* BeZnSi2P5 (space group Pnma): ML-r2SCAN+rVV10 bulk modulus 81 GPa
* Ca(N3)2 (calcium azide) (space group Fddd), substitutional P on the N site (PN): ML-r2SCAN with HSE06 band edges (remark: further charges may be stable) transition level above valence band (+1/0) 1.2 eV
* LuTiO3 (space group Cc): ML-r2SCAN+U electron effective mass 4 m_e
* amorphous TiPBaOx (Ti:P:Ba = 57:38:5): ML-r2SCAN+rVV10 (remark: a learned potential made the glass) formation energy -3.0 eV/atom
* Ge4SeS3 (space group P-1), N on S's site: ML-r2SCAN+rVV10 with HSE06 band edges (remark: further charges may be stable) transition level above valence band (0/-1) 0.2 eV
* CaCdZn2Te4 (space group P-1), (001) surface: ML-r2SCAN+rVV10 ionization potential 5.7 eV
* Si4SnTe3SeS2 (space group I-4m2): ML-r²SCAN formation energy -0.2 eV/atom
* CuPd(110) on top of MgO(001): ML-r2SCAN+rVV10 with HSE06 band edges electron barrier 3.9 eV
* ScAu on AlN(10-10): ML-r2SCAN with HSE06 band edges (remark: this method failed a lab check) electron barrier 2.5 eV
* amorphous As34Sb23Te43: ML-r2SCAN+D3 (remark: a learned potential made the glass) formation energy 0.1 eV/atom
* Co3Ni5As3O12F7 (space group P1): ML-r²SCAN electronic permittivity 3.6
* Er(OH)Se (space group Pnnm): ML-r2SCAN+rVV10 bulk modulus 69 GPa